ML-r2SCAN+U predicts that Al2Nb2O7 (C2/c) (at 300 K) has a median free path (heat carriers) of 46 nm.
ML-r2SCAN predicts that Ca<sub>4</sub>N<sub>2</sub>HBr (R-3m) (temp. 300 K) has a median free path (heat carriers) of 18.6 nm.
ML-r2SCAN gives YCoB2O6 (Pbcn) (at 300 K) a median free path (heat carriers) of 39 nm.
ML-r2SCAN predicts that Cd<sub>2</sub>SnGeP<sub>4</sub> (I-4) (temp. 300 K) has a median free path (heat carriers) of 364 nm.
ML-r2SCAN+rVV10 predicts that Cd4Te3Mo2W2S9 (Fdd2) (at 300 K) has a median free path (heat carriers) of 74 nm.
ML-r2SCAN gives RbSmSb<sub>4</sub>O<sub>12</sub> (C2/c) (temp. 300 K) a median free path (heat carriers) of 14.7 nm.
ML-r2SCAN+rVV10 gives Al<sub>2</sub>OSe<sub>2</sub> (C2/m) (temp. 300 K) a median free path (heat carriers) of 40 nm.
ML-r2SCAN predicts that Li<sub>2</sub>AuTaTe<sub>4</sub> (P-42m) (temp. 300 K) has a median free path (heat carriers) of 55 nm.
ML-r2SCAN gives CaHf(BO<sub>3</sub>)<sub>2</sub> (R-3) (temp. 300 K) a median free path (heat carriers) of 33.6 nm.
ML-r2SCAN+rVV10 gives Zn<sub>2</sub>SeS (P-4m2) (temp. 300 K) a median free path (heat carriers) of 250 nm.
ML-r2SCAN gives BaSeTeO6 (C2) (at 300 K) a median free path (heat carriers) of 9.3 nm.
ML-r2SCAN gives KZnSiS<sub>3</sub>(SH) (P2<sub>1</sub>2<sub>1</sub>2<sub>1</sub>) (temp. 300 K) a median free path (heat carriers) of 10.6 nm.
ML-r2SCAN gives Sc2ZrO5 (P-43n) (at 300 K) a median free path (heat carriers) of 21.0 nm.
ML-r2SCAN predicts that Ba<sub>2</sub>Sr<sub>2</sub>BeSnF<sub>12</sub> (R3) (temp. 300 K) has a median free path (heat carriers) of 5.8 nm.
ML-r2SCAN gives HTaO<sub>3</sub> (R3c) (temp. 300 K) a median free path (heat carriers) of 28.1 nm.
ML-r2SCAN+rVV10 gives Ba₃DyPO₇ (P2₁, monoclinic) (T/K = 300) a median free path (heat carriers) of 9.0 nm.